RbNa₂CeCo₃Br₁₂ in C2 by ML-r2SCAN+U+rVV10 → mean electron effective mass 48 m_e
Tl₃Li₃MnBr₈ in R3̄m by ML-r2SCAN+U+rVV10 → mean electron effective mass 0.60 m_e
Rb₃Sc₂Cl₉ in R3̄c by ML-r2SCAN+rVV10 → mean electron effective mass 8.4 m_e
Mn9Be3Cu3NiO24 in P1 by ML-r2SCAN+U → mean electron effective mass 3.4 m_e